Predictions of a model fitted to DFT for materials that may not exist (not simulated directly).

ML-r2SCAN with HSE06 band edges gives a PdGa/AlN(0001) Schottky contact (remark: this method failed a lab check) an electron barrier of 2.68 eV.

ML-DD-RSH-CAM predicts that a vacancy on the S sublattice in CuYS2 [Pnma] (remark: further charges may be stable) has a transition level above valence band (+1/0) of 1.91 eV.

ML-r2SCAN+rVV10 gives Si2SO3 [I213] a bulk modulus of 26.3 GPa.

ML-r2SCAN, quasi-harmonic to first order gives ZrY2N3 [I4/mmm] a mean linear thermal expansion at 300 K by r2SCAN of 7.7 10⁻⁶/K.

ML-PBEsol+U gives strontium hexagallate [R-3m] a static permittivity of 18.8.

ML-DFT (r2SCAN) predicts that RuDySi2(041) surface [Cmcm] has an adsorption energy of Cl by r2SCAN of -2.16 eV.

ML-r2SCAN with hybrid band edges gives a-Hf0.7Sc0.3O1.85 deposited on Si (remark: a learned potential made the glass; this method failed a lab check) an electron barrier of 1.53 eV.

ML-r2SCAN+rVV10 predicts that Al4Zn5Ga6Te10O10 [P1] has a hole mass of 0.70 m_e.

ML-r2SCAN+rVV10 gives Sc4GeInSe2 [P2/m] a plasma frequency of 3.13 eV.

ML-DFT (r2SCAN) predicts that a Ca5Si3/AlGaN2(000-1) Schottky contact has an interface energy of 0.92 J/m².

ML-r2SCAN+rVV10 predicts that Si6Ge3Sb6Te12As5 [P-3m1] has a shear modulus of 20.4 GPa.

ML-r2SCAN+rVV10 gives amorphous boron aluminum zinc oxide (B0.54Al0.33Zn0.13O1.435) (remark: a learned potential made the glass) a density of 2.73 g/cm³.

ML-DFT (r2SCAN) gives Sc5AuSe2 [I4/mcm] a predicted band gap of 0.00 eV.

ML-r2SCAN+U gives Mn3TiO8 [R-3m] a hole mass of 3.9 m_e.

ML-r2SCAN with HSE06 band edges predicts that P on N's site in GaAl7N8 [Cm] (in the growth that favours it most) (remark: further charges may be stable) has a formation energy with Fermi level in mid gap of 3.26 eV.

ML-r2SCAN+rVV10 with HSE06 band edges gives F on S's site in Tl2HfS3 [P21/m] (remark: further charges may be stable) a transition level above valence band (+1/0) of 1.33 eV.